A fitted model's guesses for materials that may not exist (not simulated directly)

When Y₂ScGaC [P4/mmm] is calculated with ML-DFT (r2SCAN), the enthalpy of formation is -0.65 eV atom⁻¹. We ran ML-DFT (r2SCAN) on MgCeN₂(10-14) [R-3m] and found that its E_vac − E_VBM is 3.68 eV. We ran ML-r2SCAN+rVV10 on GaCu₂Sn₂BiP₂ [Pm] and found that its plasma energy is 4.18 eV. We ran ML-r2SCAN+rVV10 with HSE06 band edges on P63/mmc Hf(10-10) on Fm-3m SrSe(100), fit 2 (remark: this method failed a lab check) and found that its barrier height Φ_Bn is 0.27 eV. When RbO₃ [P6₂22] is calculated with ML-hybrid DFT (HSE06), the ion-clamped dielectric constant is 2.26. We ran ML-r2SCAN with hybrid band edges on a B₂Hf₂O₇/MoS₂ monolayer gate stack (remark: a learned potential made the glass; this method failed a lab check) and found that its barrier height for electrons going from the semiconductor to the insulator is 2.53 eV. When the Ca₅Si₃/4H-SiC (000-1) metal-semiconductor junction is calculated with ML-DFT (r2SCAN), the interfacial energy σ is 1.57 J m⁻². When glassy (ZnO)₀.₅₇₉(SnO₂)₀.₃₂₈(Ga₂O₃)₀.₀₉₃ is calculated with ML-r2SCAN+rVV10 (remark: a learned potential made the glass), the elastic modulus (E) is 111 GPa. When WS₂ (0001) with a Pt₂Si (100) overlayer is calculated with ML-r2SCAN+rVV10 (remark: this method failed a lab check), the work per unit area to separate the interface into two free surfaces is 0.60 J m⁻². When SrZr₃SnP₆O₂₄ [I-4] is calculated with ML-DFT (r2SCAN), the total (electronic + ionic) dielectric constant is 10.6. We ran ML-r2SCAN+rVV10 with HSE06 band edges on the interface between Ta (110) and zircon-type HfSiO₄ (100) and found that its barrier height Φ_Bn is 2.44 eV. We ran ML-hybrid DFT (HSE06) on Na₄Fe₂Mo₃O₁₄ [R3m] and found that its ion-clamped dielectric constant is 3.42. When InSnBi₂ [P4/mmm] is calculated with ML-r2SCAN+rVV10, the plasma energy is 8.32 eV. We ran ML-r2SCAN with HSE06 band edges on N at the Sc position in Na₂LiSc₃Se₆ [C2/m] (remark: further charges may be stable) and found that its transition level ε(-/0) measured from the VBM is 1.15 eV. When NaAlSnS₄ [I-4] is calculated with ML-r2SCAN+rVV10, the effective mass (holes) is 2.49 m_e. When KPr(SO₄)₂(010) [P2₁/c] (from the bulk band edges) is calculated with ML-DFT (r2SCAN) (remark: 4f levels left out), the E_vac − E_VBM is 7.46 eV. We ran ML-r2SCAN on a learned potential's paths on O interstitial migration in Sr₈Mn₅CuHgO₁₉ [P4/mmm] (ion charge: -2, path: the easiest) and found that its migration barrier is 0.99 eV. When the (001) surface of HfZn2Fe3RePd9 [Pmm2] is calculated with ML-RPBE, the ΔE_ads(CO) at the RPBE level is -1.02 eV. We ran ML-r2SCAN+rVV10 on La₁₂Mg₃ScTlCo₂(011) [Pmma] and found that its work function Φ is 2.96 eV. We ran ML-DFT (r2SCAN) on a dilute Si solute in W [Pm-3n] and found that its enthalpy of solution from the pure element is 0.19 eV. We ran ML-DFT (r2SCAN) on Ag₃AlP₂ [Ibam] and found that its total (electronic + ionic) dielectric constant is 17.5. When an amorphous SiO₂/HfO₂ gate stack with 3.6×10¹⁴ cations/cm² in its 50% Gd–50% Sc oxide dipole layer is calculated with ML-DFT (r2SCAN) (remark: a learned potential made the glass; this method failed a lab check; the HfO2 is largely crystalline), the threshold voltage shift is -0.297 V. We ran an ML model of a learned potential on amorphous Si89Y11 oxynitride with 9% N and found that its mass density is 2.59 g cm⁻³. When the HfO₂–W₃Sc interface, with 2 O/nm² at the interface is calculated with ML-DFT (r2SCAN) (remark: a learned potential made the glass; this method failed a lab check), the EWF is 3.64 eV. We ran ML-r2SCAN+rVV10 with HSE06 band edges on Fm-3m ThN(111) on I-42d CuBSe2(101) (remark: this method failed a lab check) and found that its barrier height Φ_Bn is 1.34 eV. We ran ML-hybrid DFT (HSE06) on KYMg₂S₄ [P-1] and found that its ion-clamped dielectric constant is 4.19. When MgNb2ZnO12 [P4/mmm] is calculated with ML-DFT (r2SCAN), the estimated band gap is 1.78 eV. We ran ML-DD-RSH-CAM on F at the S position in BaZnSiS₄ [Fdd2] (remark: further charges may be stable) and found that its transition level ε(-/0) measured from the VBM is 3.56 eV. We ran ML-DFT (r2SCAN) on Co₅Pt₄(101) [Cmcm] and found that its E_surf is 2.00 J m⁻². When the (110) surface of CuInTe2 [I-42d] (from the bulk band edges) is calculated with ML-r2SCAN+rVV10, the E_vac − E_VBM is 4.76 eV. When MgZn₂ [I4₁/amd] is calculated with ML-DFT (r2SCAN), the plasma energy is 6.60 eV. We ran ML-r2SCAN with HSE06 band edges on Mn at the Zn position in Mg₃ZnO₄ [P4/mmm] (Δμ at the growth limit of lowest defect ΔH_f) (remark: further charges may be stable) and found that its E_form (E_F at midgap) is -0.25 eV.